Calculated results with some random noise added

HfO2 (P21/c), W migration by the interstitial mechanism, monoclinic, charge +2 by approximate HSE06 (remark: The program warned of excitonic_instability at the lowest form or on the highest hop, so an electronic state may not be the lowest; At the highest saddle the closed shell isn't the lowest electronic state; If the spin changes on the way, to 2 unpaired electrons, the barrier in r2SCAN could be as low as 2.65 eV; If the spin changes on the way, to 2 unpaired electrons, the barrier in HSE06 could be as low as 2.78 eV) -> migration barrier (along [1 0 1]) 2.88 eV
zinc-blende InP, one C atom in place of a host P atom directly beside Sn on the In sublattice by approximate HSE06 -> binding energy (positive if they attract) (between neutral defects) 1.12 eV
β-Ga2O3, S_O-O_i pair by approximate HSE06 (remark: S_O–O_i(+4) can rearrange into a lower defect; S_O–O_i(+4) may not be converged; the host may rearrange around S_O–O_i(+4); S_O(+4) may not be converged; the host may rearrange around S_O(+4)) -> pair binding energy at total charge +4 1.39 eV
wurtzite GaN, nearest-neighbour pair of Ca on the Ga sublattice and the B_Ga substitutional defect by approximate HSE06 -> transition level for 0/-1 relative to the VBM 1.25 eV
silicon, Au substituting for Si next to the Se_Si substitutional defect by approximate HSE06 -> complex binding energy with E_F at the valence band's top 0.89 eV
SiGe, ordered as zinc blende (the real alloy is random), B atom occupying a Ge site paired with a Sn atom occupying a Ge site by approximate HSE06 (remark: B_Ge–Sn_Ge(-1) can rearrange into a lower defect; Sn_Ge(0) can rearrange into a lower defect) -> binding energy with the Fermi level at the valence band's top 0.02 eV
4H-SiC (P63mc), B on Si's site next to Mg on Si's site by approximate HSE06 (remark: B_Si–Mg_Si can rearrange into a lower defect) -> binding energy evaluated at the conduction band's bottom -0.94 eV
AlN, +2 state of interstitial W atoms, wurtzite, unpaired electrons: 2 by approximate HSE06 -> kinetic barrier to long-range diffusion (within the (0 0 1) plane) 2.21 eV
Hf0.5Zr0.5O2 in hafnia's polar orthorhombic form, with Hf and Zr in alternate (001) planes, substitutional Ta on the Hf site paired with a vacancy left by a missing Hf atom at nearest-neighbour distance by approximate HSE06 (remark: the host may rearrange around Ta_Hf–v_Hf(+1); v_Hf(0) can rearrange into a lower defect; the host may rearrange around v_Hf(0); v_Hf can rearrange into a lower defect) -> Fermi-level-dependent binding energy at the host's own trapped hole's level 0.66 eV
monoclinic ZrO2, C on O's site next to Mg on Zr's site by approximate HSE06 -> position of the +2/0 level above the VBM 3.19 eV